Machine-learning estimates, not calculations

ML-predicted r2SCAN+rVV10 gives Pm-3m ErMg(110) on top of I-42d CaGeN2(110) (remark: this method failed a lab check: work of separation) a separation work of 2.39 J/m^2.

ML-predicted r2SCAN+rVV10 predicts that Cmmm BiTi8O7(010) on top of P4/nmm TaMoN(001) has a separation work of 1.99 J/m^2.

ML-predicted r2SCAN+rVV10 gives Pm-3m CsPbCl3(110) on top of C2/m Ga2O3(100) a separation work of 0.3 J/m^2.

ML-predicted r2SCAN+rVV10 gives P-6m2 MoC(10-10) on Pm-3m Ni3Ge(110) a separation work of 4.77 J/m^2.

ML-predicted r2SCAN+rVV10 gives the interface between CuZn(110) and corundum-structured Al2O3(01−12) (remark: this method failed a lab check: a work of adhesion's change between two substrates) an ideal work of separation (W_sep) of 0.97 J/m^2.

ML-predicted r2SCAN+rVV10 gives Immm Nb3B4(101) on C2/m TaTe2(20-1) a separation work of 1.79 J/m^2.

ML-predicted r2SCAN+rVV10 predicts that P42/mnm RuO2(101) on Pbcm TlF(001) (remark: this method failed a lab check: work of separation) has a separation work of 0.71 J/m^2.

ML-predicted r2SCAN+rVV10 predicts that Pnnm Pd2B(101) on P63/mmc TaS2(0001) has a separation work of 1.18 J/m^2.